ML estimates for materials that may not exist.

Crystal; Functional; Remark; Reversible work per unit area to separate the interface into two free surfaces [J/m²]
palladium(001) on a Mo-terminated trimolybdenum silicide (110) substrate; ML-r²SCAN+rVV10; this method failed a lab check; 4.89
indium(101) on a strontium molybdate (112) substrate; ML-r²SCAN+rVV10; this method failed a lab check; 0.43
palladium(111) on a Ta-terminated ditantalum nitride (0001) substrate; ML-r²SCAN+rVV10; this method failed a lab check; 5.71
silver(001) on a bismuth oxide (1̄01) substrate; ML-r²SCAN+rVV10; this method failed a lab check; 0.64
thallium(0001) on a lanthanum oxybromide (001) substrate; ML-r²SCAN+rVV10; this method failed a lab check; 0.26
Cu3Au(111) on OsB2(110) (ruthenium diboride structure); ML-r²SCAN+rVV10; this method failed a lab check; 3.14
iridium(111) on a molybdenum dioxide (010) substrate; ML-r²SCAN+rVV10; this method failed a lab check; 1.54
iridium(001) on a molybdenum disilicide (110) substrate; ML-r²SCAN+rVV10; this method failed a lab check; 5.47